Estimated by a model fitted to DFT

| Formula | Method | Remark | Result |
|---|---|---|---|
| zircon-type CaCrO4(101)/orthorhombic Sr2Nb2O7(010) | surrogate r2SCAN+rVV10 | - | work of interfacial separation 0.94 J/m² |
| orthorhombic YGe3(001)/tetragonal CuAu(001) | surrogate r2SCAN+rVV10 | - | work of interfacial separation 2.89 J/m² |
| P63/mmc Os(0001) on Pnma CaH2(011) | surrogate r2SCAN+rVV10 | this method failed a lab check: work of separation | work of interfacial separation 2.26 J/m² |
| fcc Pd(111)/fcc Pb(110) | surrogate r2SCAN+rVV10 | - | work of interfacial separation 2.63 J/m² |
| P63/mmc Ru(0001) on Pnma Sr3GeO(100) | surrogate r2SCAN+rVV10 | this method failed a lab check: work of separation | work of interfacial separation 1.82 J/m² |
| hexagonal LaGa2(0001)/monoclinic PbTi3O7(001) | surrogate r2SCAN+rVV10 | this method failed a lab check: work of separation | work of interfacial separation 2.5 J/m² |
| LaScO3(100) (orthorhombic perovskite structure) covered by CuPd(110) | surrogate r2SCAN+rVV10 | this method failed a lab check: a work of adhesion's change between two substrates | work of separation (WoS) 1.34 J/m² |
| cubic Si(110)/cubic KMgF3(100) | surrogate r2SCAN+rVV10 | - | work of interfacial separation 0.31 J/m² |